Calculated results with some random noise added

4H-SiC (P63mc), vanadium (V, which isn't a vacancy) on Si's site next to a vacancy of Si / approximate hybrid DFT (HSE06) (remark: vanadium_Si–v_Si(+1) can rearrange into a lower defect; vanadium_Si–v_Si(0) can rearrange into a lower defect; vanadium_Si–v_Si can rearrange into a lower defect) / (+1/0) level relative to the valence band maximum 0.15 eV
bixbyite Sc2O3, complex of the O monovacancy and the V_O defect at nearest-neighbour separation / approximate HSE06 / E(+3/+2) − E_VBM 3.32 eV
bixbyite In2O3, V_In defect directly beside the N-on-O substitution / approximate HSE06 / transition level above valence band (+2/0) 2.08 eV
Hf0.5Zr0.5O2 in hafnia's polar orthorhombic form, with Hf and Zr in alternate (001) planes, Ga_Hf-Sc_Hf pair / approximate HSE06 (remark: Ga_Hf–Sc_Hf(-4) can rearrange into a lower defect; some electrons of Ga_Hf–Sc_Hf(-4) may be the host's own; the host may rearrange around Ga_Hf–Sc_Hf(-4)) / thermodynamic -2/-4 level above the valence band 6.13 eV
SiGe, ordered as zinc blende (the real alloy is random), complex of Sn replacing a Ge atom and a vacancy on the Ge site / approximate HSE06 (remark: Sn_Ge–v_Ge(0) can rearrange into a lower defect; Sn_Ge–v_Ge(-1) can rearrange into a lower defect) / transition level above valence band (0/-1) 0 eV
m-HfO2, Sc on Hf's site next to W on Hf's site / approximate HSE06 / location of ε(0/-1) above the valence band edge 3.98 eV
cubic Y2O3 (Ia-3), Hf on Y's site next to Zr on Y's site / approximate HSE06 (remark: at or just beyond a band edge in HSE06) / transition level above valence band (-1/-2) 5.02 eV
β-Si3N4 (P63/m), complex of O in place of one N atom and Si substituting for N / approximate HSE06 / 0/-1 ionization level above the VBM 3.79 eV
α-Al2O3 (R-3c), Ti-on-Al substitution and a single F atom replacing O side by side / approximate HSE06 / position of the 0/-2 level above the VBM 7.32 eV
zinc-blende BAs, complex of substitutional beryllium on the boron sublattice and carbon replacing an arsenic atom / approximate HSE06 / location of ε(-1/-2) above the valence band edge 0.85 eV
InGaZnO4 (P2/m), N-on-O substitution with the Si-on-Ga substitution as its nearest neighbour, an ordered alloy / approximate HSE06 / position of the +1/0 level above the VBM 1.26 eV
bulk hexagonal BN, C atom occupying a B site next to an extra, interstitial H atom / approximate HSE06 / position of the +2/0 level above the VBM 1.15 eV
zircon, ZrSiO4, missing O atom / approximate HSE06 / 0/-1 level relative to the VBM 5.52 eV
fluorite CaF2, interstitial H immediately neighbouring interstitial F / approximate HSE06 / transition level above valence band (0/-2) 6.67 eV
zinc-blende ZnSe (F-43m), vacancy of Se next to interstitial H / approximate HSE06 / ε(+1/-1) above the valence band maximum 2 eV
wurtzite AlN, single Ga atom replacing Al adjacent to an interstitial H atom / approximate HSE06 / E(+1/-1) − E_VBM 3.16 eV